Formula & Space group & Functional & Result \\
\hline
triclinic Co2 Ge13(100) & P$\bar{1}$ & ML-r2SCAN & DFT-r2SCAN adsorption energy of atomic nitrogen 0.67 eV \\
hexagonal Al3 C5 V3(0001) & P6$_3$/mmc & ML-r2SCAN & adsorption energy of CH$_3$ calculated with the r²SCAN functional -0.32 eV \\
cubic Ga1 In1 N2 Ni6(111) & Fm$\bar{3}$m & an ML model of the study of adsorption in HSE06 (starting from r²SCAN's structures) & DFT-HSE06 adsorption energy of atomic oxygen 0.47 eV \\
rhombohedral Au7 Ba2 Ni12(10$\bar{1}$1) & R3m & ML-r2SCAN & DFT-r2SCAN adsorption energy of atomic sulfur -2.20 eV \\
monoclinic Ba1 La5 N5(010) & C2/m & an ML model of the study of adsorption in HSE06+D4 (starting from r²SCAN+rVV10's structures) & O adsorption energy (HSE06+D4) -2.34 eV \\
triclinic Cs1 Sc1 Te2(1$\bar{1}$2) & P$\bar{1}$ & an ML model of the study of adsorption in HSE06+D4 (starting from r²SCAN+rVV10's structures) & adsorption energy E$_{ads}$ of CO calculated using HSE06 with the D4 dispersion correction -0.63 eV \\
orthorhombic Al2 B7 Hf3 Ta2(131) & Cmmm & ML-r2SCAN & DFT-r2SCAN adsorption energy of atomic oxygen -2.51 eV \\
orthorhombic Ag1 Ga1 Se3 Zn1(010) & C222$_1$ & ML-RPBE & RPBE adsorption energy of N 2.50 eV \\